Estimates from a network trained on simulations for materials that may not exist (not simulated directly)

amorphous niobium silicon gallium oxide (Nb0.72Si0.21Ga0.07O2.325) by ML-DFT (r2SCAN) (remark: a learned potential made the glass) => static dielectric constant 15.5
AsSb5Sc5 [C2/m, no. 12] by ML-DFT (r2SCAN) => phonon-limited resistivity at 300 K 31.7 μΩ cm
AlSb/Al0.8125In0.1875Sb, pseudomorphic on In0.375Al0.625Sb(110) by ML-HSE06 + spin-orbit coupling (remark: this method failed a lab check) => electron barrier from the first layer into the second 0.04 eV
ScGeTe3 [P-6], temperature: 300 by ML-r2SCAN+rVV10 => mean lattice thermal conductivity with one isotope of each element at 300 K by the Boltzmann equation in r2SCAN 3.4 W/(m K)
RuIn on amorphous HfO2 with 4.5 O/nm² between them by ML-DFT (r2SCAN) (remark: a learned potential made the glass; this method failed a lab check) => effective work function 4.76 eV
amorphous zinc phosphorus oxide (Zn0.55P0.45O1.675) by ML-r2SCAN+rVV10 (remark: a learned potential made the glass) => formation energy -2.17 eV/atom
KMgO2(11-22) slab [P63/mmc, no. 194] by ML-DFT (r2SCAN) => surface energy 0.50 J/m2
AgHgO4V [Pnma, no. 62] by ML-DFT (r2SCAN) => mean lattice thermal conductivity with one isotope of each element at 300 K by the Boltzmann equation in r2SCAN 0.93 W/(m K)
AsRaRb [P63/mmc, no. 194] by ML-DFT (r2SCAN) => energy of formation -0.86 eV/atom
amorphous S-Ge-Te-Sb (20 at.% Ge, 12 at.% Te and 9 at.% Sb, balance S) by an ML model of a learned potential => density 3.28 g/cm³
AsMoTe2 [P-3m1, no. 164] by ML-r2SCAN and r2SCAN+rVV10 => electronic permittivity 16.5
Al3NbTi6 [P21/m, no. 11] by ML-DFT (r2SCAN) => energy of formation -0.27 eV/atom
MoAu8 [I4/mmm] by ML-DFT (r2SCAN) => shear modulus 22.6 GPa
amorphous Hf80Y12Mo8 oxide by ML-DFT (r2SCAN) (remark: a learned potential made the glass) => static dielectric constant 19.1
Ge2Mn13Si4Th6 [R-3m, no. 166] by ML-DFT (r2SCAN) => plasma frequency 1.55 eV
cubic TiRu (100)/cubic LiCl (100) interface, fit 2 by ML-r2SCAN+rVV10 with HSE06 band edges (remark: this method failed a lab check) => electron barrier 2.87 eV
Cl6Cs2GdK [P-1, no. 2] by ML-r2SCAN+rVV10 => hole mass 7.0 m_e
monoclinic La2SiO5 (100)/orthorhombic Sr3As4 (010) stack by ML-r2SCAN+rVV10 with HSE06 band edges => valence offset (film less substrate) -3.26 eV
AlHfBO5 [C2/m] by ML-r2SCANh => static permittivity 12.0
crystalline W3LaN4 in contact with amorphous HfO2, interfacial oxygen 4.5 nm⁻² by ML-DFT (r2SCAN) (remark: a learned potential made the glass) => unrelaxed work of separation 3.86 J/m²
Al0.625Ga0.375As0.875Sb0.125/AlP0.9375As0.0625, pseudomorphic on GaAs(001) by ML-HSE06 + spin-orbit coupling (remark: this method failed a lab check) => hole barrier from the first layer into the second 0.81 eV
VSi2/InAlP2 (001) by ML-DFT (r2SCAN) => interface energy 1.49 J/m²
Hf3RhZn2 [P4/mmm, no. 123], one rhodium and one hafnium atom with their lattice sites swapped, charge: 0 by ML-DFT (r2SCAN) => energy to exchange two nearby atoms 1.60 eV
C2TiU(013) slab [Pnma, no. 62] by ML-DFT-PBEsol => work function 3.28 eV
N2PtSe2 [P61, no. 169], Se vacancy (V_{Se}) by ML-hybrid DFT (HSE06) (remark: further charges may be stable) => transition level above valence band (+1/0) 0.53 eV
MgTcO4Cl [C2/m] by ML-r2SCAN+U => energy of formation -1.89 eV/atom
Gd4N2S3 [C2/m] by ML-GW (G0W0 from r2SCAN) => estimated band gap 2.76 eV
Zn9Co6Cu13Mo6 [Cmme] by ML-DFT (r2SCAN) => estimated band gap 0.00 eV
Ir2SnZn(210) slab [Fm-3m, no. 225] by ML-r2SCAN+rVV10 => surface energy 1.65 J/m2
Fe-Si-P-Co glass (17 at.% Si, 16 at.% P and 11 at.% Co, balance Fe) by ML-DFT (r2SCAN) (remark: a learned potential made the glass) => formation energy -0.16 eV/atom
Cd0.6875Zn0.3125Se/Al0.9375In0.0625As, pseudomorphic on InP(001) by ML-HSE06 + spin-orbit coupling (remark: this method failed a lab check) => hole barrier from the first layer into the second -0.51 eV
MoAl5 on ZnS(001) by ML-r2SCAN with HSE06 band edges (remark: this method failed a lab check) => electron barrier 0.97 eV